Estimates for ideal, clean interfaces

{"compound": "BaAg2(011) [Imma] on Zr(10-11) [P63/mmc]", "method": "ML-estimated r²SCAN+rVV10", "work of separation per unit area [J m⁻²]": 1.9}
{"compound": "Bi3Se4(0001) [R-3m] on Ti3Al(0001) [P63/mmc]", "method": "ML-estimated r²SCAN+rVV10", "work of separation per unit area [J m⁻²]": 2.92}
{"compound": "Cr3C2(001) [Pnma] on WO3(001) [P4/nmm]", "method": "ML-estimated r²SCAN+rVV10", "remark": "this method failed a lab check: work of separation", "work of separation per unit area [J m⁻²]": 1.78}
{"compound": "P63/mmc Ho(0001) on Im-3m V(111)", "method": "ML-estimated r²SCAN+rVV10", "work of separation per unit area [J m⁻²]": 3.4}
{"compound": "P63/mmc Ho(10-10) on Pnnm CaBr2(010)", "method": "ML-estimated r²SCAN+rVV10", "remark": "this method failed a lab check: work of separation", "work of separation per unit area [J m⁻²]": 0.58}
{"compound": "Fe3Al2Si4(010) [Cmcm] on ThN(110) [Fm-3m]", "method": "ML-estimated r²SCAN+rVV10", "work of separation per unit area [J m⁻²]": 2.77}
{"compound": "Ni3S2(10-11) [R32] on LaTe(100) [Fm-3m]", "method": "ML-estimated r²SCAN+rVV10", "work of separation per unit area [J m⁻²]": 1.57}
{"compound": "Bi4Se3(0001) [R-3m] on CdSe(111)A [F-43m]", "method": "ML-estimated r²SCAN+rVV10", "remark": "this method failed a lab check: work of separation", "work of separation per unit area [J m⁻²]": 0.4}
{"compound": "Pt3Si(110) [C2/m] on In2Ge2O7(110) [C2/m]", "method": "ML-estimated r²SCAN+rVV10", "remark": "this method failed a lab check: work of separation", "work of separation per unit area [J m⁻²]": 1.8}
{"compound": "NaCl(100) [Fm-3m] on NaHoS2(10-14) [R-3m]", "method": "ML-estimated r²SCAN+rVV10", "work of separation per unit area [J m⁻²]": 0.74}
{"compound": "R-3m B13C2(0001) on P-3m1 TiTe2(0001)", "method": "ML-estimated r²SCAN+rVV10", "work of separation per unit area [J m⁻²]": 1.15}
{"compound": "P6/mmm HfB2(0001) on Fddd TiSi2(001)", "method": "ML-estimated r²SCAN+rVV10", "work of separation per unit area [J m⁻²]": 4.62}
{"compound": "Tm(0001) [P63/mmc] on Ta4AlC3(0001) [P63/mmc]", "method": "ML-estimated r²SCAN+rVV10", "work of separation per unit area [J m⁻²]": 3.55}
{"compound": "Pnma SrRuO3(100) on Im-3m Nb(110)", "method": "ML-estimated r²SCAN+rVV10", "work of separation per unit area [J m⁻²]": 3.46}
{"compound": "I4/mcm CoSn2(101) on P63/mcm Ta5N6(10-10)", "method": "ML-estimated r²SCAN+rVV10", "work of separation per unit area [J m⁻²]": 2.63}
{"compound": "I4/mcm Ta2Ni(101) on Im-3m W(100)", "method": "ML-estimated r²SCAN+rVV10", "work of separation per unit area [J m⁻²]": 6.13}